These calculated values have been blurred a little, so none is exact

| Formula | Space group | System | Method | Remark | Result |
|---|---|---|---|---|---|
| 4H-SiC | - | Ti_Si-V_Si complex | approximate HSE06 | Ti_Si–v_Si(-4) may not be converged; Ti_Si–v_Si can rearrange into a lower defect; v_Si(-4) may not be converged; v_Si can rearrange into a lower defect | binding energy with the Fermi level at the conduction band's bottom 0.08 eV |
| wurtzite GaN | P63mc | Be_Ga-Li_Ga pair | approximate HSE06 | - | association energy for Be_Ga(-1) + Li_Ga(-1) → Be_Ga–Li_Ga(-2) -0.03 eV |
| alpha-quartz SiO2 | - | Ga at a site normally held by Si adjacent to N at a site normally held by O | approximate HSE06 | - | E(+1/0) − E_VBM 1.6 eV |
| sapphire (Al2O3) | - | C on Al's site next to interstitial O | approximate HSE06 | - | transition level for +1/-1 relative to the VBM 2.88 eV |